Estimates from a network trained on simulations (not calculations)

Q: What does an ML model of a dielectric-dependent hybrid with spin–orbit coupling give for β-Al1.5In0.5O3/β-Al0.75Ga1.25O3 on β-AlIn0.25Ga0.75O3(−201) (remark: this method failed a lab check)?
A: The valence-band edge of β-Al$_{1.5}$In$_{0.5}$O$_3$ above that of β-Al$_{0.75}$Ga$_{1.25}$O$_3$ is 0.08 eV.

Q: What does an ML model of the study of a defect (r2SCAN, against HSE06's band edges) give for a Co$_{\mathrm{i}}$ center in MgAc$_2$O$_4$ (I4/mmm) (remark: further charges may be stable)?
A: The defect formation energy E$_f$ (E$_F$ at midgap, most favorable chemical potentials) is 2.69 eV.

Task: estimate the ML-r2SCAN on a learned potential's paths result for oxygen vacancy hopping in ordered Mg$_{0.75}$Zn$_{0.25}$O (P$\bar{4}$3m) (ion charge: -2, path: the easiest).
Answer: migration energy 1.64 eV

Q: What does ML-r2SCAN give for In$_5$La$_3$S$_{12}$ (Ia$\bar{3}$d) (remark: without LO-TO splitting)?
A: The highest optical phonon frequency at Γ is 350 cm⁻¹.

Task: estimate the ML-r2SCAN result for a (110)-oriented surface of Mo$_2$TiB$_2$ (P4/mbm).
Answer: γ$_{surf}$ 3.54 J/m^2

Task: estimate the ML-r2SCAN result for a neutral Y vacancy in Y4Bi2O9 (P-3c1) (Y-rich).
Answer: ΔE$_f$ 10.50 eV

Task: estimate the ML model of a dielectric-dependent hybrid with spin–orbit coupling result for La0.5Bi0.5ScO3/KTa0.25Nb0.75O3 on LaScO3(001) (remark: this method failed a lab check).
Answer: conduction-band edge of KTa$_{0.25}$Nb$_{0.75}$O$_3$ above that of La$_{0.5}$Bi$_{0.5}$ScO$_3$ -1.56 eV

Q: What does ML-r2SCAN+rVV10 with HSE06 band edges give for the Mo (110)/Y$_2$Si$_2$O$_7$ (111) interface?
A: The electron Schottky barrier is 2.01 eV.

Task: estimate the ML-r2SCAN result for a Vac$_{\mathrm{S}}^{0}$ center in WCaSr$_2$S$_6$ (P2$_1$/c) (under sulfur-rich conditions).
Answer: ΔE$_f$ 2.04 eV

Q: What does ML-r2SCAN+rVV10 with HSE06 band edges give for the Rh (001)/AlN (10$\bar{1}$0) interface?
A: The electron Schottky barrier is 3.44 eV.

Q: What does ML-r2SCAN with HSE06's shift give for amorphous Ge22Si49Te29 (remark: a learned potential made the glass; this method failed a lab check)?
A: The estimated Tauc-plot optical bandgap is 0.78 eV.

Q: What does ML-r2SCAN give for Ta3Sc on amorphous ZrO2 (remark: a learned potential made the glass; this method failed a lab check)?
A: The effective work function is 3.70 eV.

Q: What does ML-r2SCAN give for a (01$\bar{1}$2)-oriented surface of strontium carbodiimide (R$\bar{3}$c) (from the bulk band edges)?
A: The ionization potential (IP) is 4.70 eV.

Task: estimate the ML-r2SCAN+rVV10 result for tetragonal BaNb$_4$O$_6$ (001) on top of rhombohedral GeTe (11$\bar{2}$0) (remark: this method failed a lab check).
Answer: W$_{sep}$ 0.79 J/m^2

Q: What does an ML model of the study of a defect (r2SCAN+rVV10, against HSE06's band edges) give for interstitial Be in Hg3SeS2 (Cc) (remark: further charges may be stable)?
A: The defect formation energy E$_f$ (E$_F$ at midgap, most favorable chemical potentials) is 0.27 eV.

Q: What does ML-r2SCAN give for CuIrTi$_2$Ge$_2$ (I$\bar{4}$2d)?
A: The E$_{form}$ is -0.65 eV per atom.

Task: estimate the ML-r2SCAN with HSE06 band edges result for a Na$_{\mathrm{Mg}}$ center in MgLiNaSe$_2$ (P3m1) (remark: further charges may be stable).
Answer: acceptor ionization energy (0/−1) 0.79 eV

Task: estimate the ML-r2SCAN result for Li3Ca4TaO12 (P4212).
Answer: E$_{form}$ -2.33 eV per atom

Q: What does ML-HSE06 with spin–orbit coupling give for an In$_{0.1875}$Al$_{0.625}$Ga$_{0.1875}$P/Al$_{0.3125}$Ga$_{0.6875}$As$_{0.6875}$P$_{0.3125}$ heterostructure (substrate: GaAs(110)) (remark: this method failed a lab check)?
A: The conduction-band edge of Al$_{0.3125}$Ga$_{0.6875}$As$_{0.6875}$P$_{0.3125}$ above that of In$_{0.1875}$Al$_{0.625}$Ga$_{0.1875}$P is 0.27 eV.

Q: What does ML-r2SCAN with HSE06 band edges give for Ni5Ga3 on c-BN(001) (remark: this method failed a lab check)?
A: The electron Schottky barrier is 3.30 eV.

Task: estimate the ML-r2SCAN+rVV10 result for the (11-26) surface of Ir4GaGe3 (R3).
Answer: γ$_{surf}$ 1.73 J/m^2

Q: What does ML-r2SCAN give for amorphous Zn37Hf33Ag30 oxide (remark: a learned potential made the glass)?
A: The DC dielectric constant is 17.2.

Task: estimate the ML-r2SCAN+rVV10 result for the (11-2) surface of CsGeBrF2 (P21/m) (from the bulk band edges).
Answer: ionization potential (IP) 5.89 eV

Q: What does ML-r2SCAN with HSE06 band edges give for interstitial Tm in Tm3Al5O12 (Pmna) (remark: further charges may be stable; 4f levels left out)?
A: The E(+1/0) - E$_{VBM}$ is 6.16 eV.